crystal; space group; case; functional; remark; result
MgAl2C2; P-3m1; Si on Al's site; ML-r²SCAN with HSE06 band edges; further charges may be stable; transition level above valence band (+1/0) 2.5 eV
Ca₂NbO₆V; P2₁/c; -; ML-HSE06 hybrid DFT; -; electronic permittivity 4.8
CaMn3Ga2; P6/mmm; (21-30) surface; ML-r2SCAN meta-GGA; -; work function 3.5 eV
YSiHBrF3; P2/m; at 300 K; ML-r2SCAN meta-GGA; -; isotopically pure lattice thermal conductivity 2.2 W/(m K)
Ga₄GeSb₂Se; I-42m; -; ML-HSE06 with spin-orbit coupling; -; predicted band gap 0.6 eV
Sn(100) on LiTaO3(10−10) (lithium niobate structure); -; -; ML-r²SCAN+rVV10 with HSE06 band edges; -; electron barrier 1.1 eV
amorphous SiBON (29.6 at.% Si, 10.4 at.% B, 30 at.% O and 30 at.% N); -; -; ML-r²SCAN with HSE06's shift; "a learned potential made the glass; this method failed a lab check"; predicted Tauc gap 5.0 eV
In2RuO6; P21212; -; ML-r2SCAN meta-GGA; -; bulk modulus 159 GPa
GaAs covered by a-Si₀.₈Be₀.₂O₁.₈; -; -; ML-r²SCAN with hybrid band edges; "a learned potential made the glass; this method failed a lab check"; electron barrier 3.9 eV
AsBe₂Ge₂P₃; C2; vanadium replacing Ge; ML-r²SCAN with HSE06 band edges; further charges may be stable; transition level above valence band (0/-1) 0.6 eV
PoTiO4; P21212; (001) surface; an ML model of the study of adsorption in HSE06+D4 (starting from r²SCAN's structures); -; adsorption energy of H by HSE06+D4 -0.2 eV
EuIrF5; Pbcm; Ir and Eu on each other's sites, charge: 0; ML-r2SCAN meta-GGA; -; energy to exchange two nearby atoms 2.7 eV
Be₂CsF₈In; R-3m; -; ML-r2SCAN meta-GGA; -; hole mass 16 m_e
Al₂OV₃; P4₁32; neutral vanadium vacancy (Vac(V)), V-rich; ML-r2SCAN meta-GGA; -; formation energy 1.5 eV
amorphous Ga–Ge–Si–Te–S (7 at.% Ga, 10 at.% Ge, 23 at.% Si, 25 at.% Te and 35 at.% S); -; -; ML-r²SCAN+D3; a learned potential made the glass; formation energy -0.3 eV/atom
Ba₃S₅Si; Pnma; -; ML-r²SCAN and r²SCAN+rVV10; -; static dielectric constant 12